Estimates from a network trained on simulations for possibly hypothetical materials (not simulated directly).

We ran ML-r2SCAN meta-GGA on La4TaNbGe8As4Pd8 [P4mm] and found that its lowest unscreened intraband plasma energy over electric-field directions is 1.56 eV. We ran ML-r2SCAN meta-GGA on ZnSn3Al4 [Imm2] and found that its lowest unscreened intraband plasma energy over electric-field directions is 5.03 eV. We ran ML-r2SCAN meta-GGA on Mg5In6Ga4Co7 [P4/mmm] and found that its lowest unscreened intraband plasma energy over electric-field directions is 2.01 eV. When ScRh2In9 [I4_1/amd] is calculated with ML-r2SCAN meta-GGA, the lowest unscreened intraband plasma energy over electric-field directions is 2.58 eV. We ran ML-r2SCAN meta-GGA on Mg4PdPt5 [Pmmm] and found that its lowest unscreened intraband plasma energy over electric-field directions is 4.66 eV. We ran ML-r2SCAN meta-GGA on Sc9Cu4Sn [P-3m1] and found that its lowest unscreened intraband plasma energy over electric-field directions is 1.41 eV. We ran ML-r2SCAN meta-GGA on Ca6Pt2Zn [Immm] and found that its lowest unscreened intraband plasma energy over electric-field directions is 2.26 eV. We ran ML-r2SCAN meta-GGA on ScMg3Co4 [R-3m] and found that its lowest unscreened intraband plasma energy over electric-field directions is 3.33 eV.